ML estimates for known or invented materials.

| Crystal | Functional | Remark | Predicted Tauc optical gap [eV] |
|---|---|---|---|
| non-crystalline La0.53Ta0.3Y0.17O1.8 | ML-r2SCAN with HSE06's shift | a learned potential made the glass; this method failed a lab check | 5.14 |